Predictions of a model fitted to DFT for real and hypothetical materials.

an ML model of a dielectric-dependent hybrid+SOC gives the interface of AgNbO$_{3}$ with Pb$_{0.5}$Ba$_{0.5}$TiO$_{3}$, pseudomorphic on LaScO$_{3}$(001) (remark: this method failed a lab check) a ΔE$_{v}$ (AgNbO$_{3}$ relative to Ba$_{0.5}$Pb$_{0.5}$TiO$_{3}$) of 0.03 eV.
ML-r2SCAN on a learned potential's paths predicts that O vacancy (V$_{\mathrm{O}}$) diffusion in Hf$_{3}$PbO$_{8}$ (space group P$\bar{1}$) (ion charge: -2, path: the easiest) has a migration energy of 0.87 eV.
ML-DFT (r2SCAN) gives a neutral Sb monovacancy (VSb) in CuZn$_{2}$SbSe$_{4}$ (space group I$\bar{4}$2m) (Sb-rich limit) a defect formation energy of 0.61 eV.
ML-HSE06+SOC gives the interface of MgTe$_{0.8125}$Se$_{0.1875}$ with Mg$_{0.6875}$Hg$_{0.3125}$Te, pseudomorphic on Al$_{0.5625}$Ga$_{0.4375}$Sb(001) (remark: this method failed a lab check) a ΔE$_{c}$ (Hg$_{0.3125}$Mg$_{0.6875}$Te relative to MgSe$_{0.1875}$Te$_{0.8125}$) of -0.73 eV.
ML-HSEsol predicts that LuAsO4 (space group I41/amd) has a static dielectric constant ε$_{0}$ of 9.4.
ML-DFT (r2SCAN) gives LaNiO$_{2}$ (space group Pnma) an isotopically pure average lattice thermal conductivity at 300 K (r2SCAN, BTE) of 3.9 W/m·K.
ML-DFT (r2SCAN) predicts that ScCo$_{2}$SiC (space group Cmcm) has an average linear thermal expansivity at T = 300 K of 7.7 ppm/°C.
ML-DFT (r2SCAN) predicts that a HfTaO$_{3}$N(122) slab (space group Amm2) has a surface energy σ of 1.37 J m⁻².
an ML model of a dielectric-dependent hybrid+SOC predicts that β-Al0.25In0.5Ga1.25O3/β-Al0.75In0.5Ga0.75O3 on β-Ga2O3(−201) (remark: this method failed a lab check) has a ΔE$_{c}$ (β-Al$_{0.75}$In$_{0.5}$Ga$_{0.75}$O$_{3}$ relative to β-Al$_{0.25}$In$_{0.5}$Ga$_{1.25}$O$_{3}$) of 0.24 eV.
ML-r2SCAN+rVV10 and PBEsol+U gives BaCaMnTe$_{3}$ (space group Cmcm) an electronic dielectric constant of 7.03.
ML-DFT (r2SCAN) predicts that Sr$_{4}$YMgIr$_{3}$Ru (space group P3m1) has a ΔE$_{f}$ of -0.27 eV/atom.
ML-DFT (r2SCAN) predicts that Y$_{2}$Fe$_{8}$Os$_{3}$Be$_{6}$ (space group R$\bar{3}$m) has a ΔE$_{f}$ of -0.10 eV/atom.
ML-r2SCAN+rVV10 with HSE06 band edges predicts that cubic CdTe(110) on top of trigonal Hf$_{2}$N$_{2}$S(01$\bar{1}$1), fit 2 has a ΔE$_{v}$ (CdTe relative to Hf$_{2}$N$_{2}$S) of 0.20 eV.
ML-DFT (r2SCAN) gives Ba$_{3}$CaCuSi$_{6}$O$_{17}$ (space group C2/m) a ΔE$_{f}$ of -3.06 eV/atom.
ML-hybrid DFT (HSE06) gives BaCaB$_{2}$O$_{5}$ (space group C2) an electronic dielectric constant of 2.78.
ML-r2SCAN+U, with HSE06's ε∞ predicts that Co$_{2}$VFeO$_{6}$ (space group R3) has a static dielectric constant ε$_{0}$ of 26.4.
ML-r2SCAN+U+rVV10 gives Cd$_{2}$O(OH)$_{2}$ (space group R$\bar{3}$m) a shear modulus of 24.4 GPa.
ML-HSE06+SOC predicts that the interface of InAs with AlSb$_{0.25}$As$_{0.75}$, pseudomorphic on InP(001) (remark: this method failed a lab check) has a ΔE$_{c}$ (AlAs$_{0.75}$Sb$_{0.25}$ relative to InAs) of 0.90 eV.
ML-r2SCAN+U gives AsGeP$_{3}$O$_{11}$ (space group P$\bar{3}$) (remark: without LO-TO splitting) a top zone-centre optical mode of 1274 cm⁻¹.
an ML model of a dielectric-dependent hybrid+SOC gives NaSbO3/NaSbO3 on KTaO3(001) (remark: this method failed a lab check) a ΔE$_{v}$ (first layer relative to the second layer) of 0.03 eV.
ML-HSE06+SOC gives the interface of In$_{0.25}$Ga$_{0.75}$As$_{0.8125}$P$_{0.1875}$ with In$_{0.1875}$Al$_{0.5}$Ga$_{0.3125}$As, pseudomorphic on Al$_{0.9375}$Ga$_{0.0625}$As(001) (remark: this method failed a lab check) a ΔE$_{c}$ (In$_{0.1875}$Al$_{0.5}$Ga$_{0.3125}$As relative to In$_{0.25}$Ga$_{0.75}$As$_{0.8125}$P$_{0.1875}$) of 0.41 eV.
ML-DFT (r2SCAN) gives MoWBa metallic glass (atomic ratio Mo:W:Ba = 61:28:11) (remark: a learned potential made the glass) a volumetric mass density of 10.77 g/cc.
ML-DFT (r2SCAN) gives a BaRhIn$_{6}$(011) slab (space group Immm) a vacuum work function of 3.11 eV.
ML-r2SCAN+rVV10 gives bilayer HfSiTe (remark: this method failed a lab check) a work of adhesion of 0.442 J m⁻².
ML-DFT (r2SCAN) predicts that Y$_{7}$ZrIn$_{7}$Ga (space group P2/m) has a K$_{0}$ of 64 GPa.
ML-r2SCAN+U gives Ca$_{2}$NiTaO$_{6}$ (space group P$\bar{1}$) a ΔE$_{f}$ of -2.79 eV/atom.
ML-r2SCAN+rVV10 predicts that a-Co$_{4}$H (ρ = 2.229 g/cm³) (remark: a learned potential made the glass) has a ΔE$_{form}$ of 0.25 eV/atom.
ML-DD-RSH-CAM gives Al incorporated on the Si sublattice (AlSi) in SiSe$_{2}$ (silicon diselenide) (space group P2$_{1}$/c) (remark: further charges may be stable) a (0/-) charge transition level above the VBM of 0.93 eV.
ML-DFT (r2SCAN) gives ScNbSe$_{2}$ (space group P$\bar{6}$m2) a K$_{0}$ of 117 GPa.
ML-DFT (r2SCAN) gives H in an interstitial position (H$_{\mathrm{i}}$) in Si (silicon) (space group Fd$\bar{3}$m) (remark: further charges may be stable) a (0/-) charge transition level above the VBM of 0.93 eV.
ML-DFT (r2SCAN) predicts that a PdCo(10$\bar{1}$7) slab (space group R$\bar{3}$m) has a surface energy σ of 1.75 J m⁻².
ML-DFT (r2SCAN) predicts that Co2VN (space group P4/mmm) has a free-carrier plasma frequency of 4.00 eV.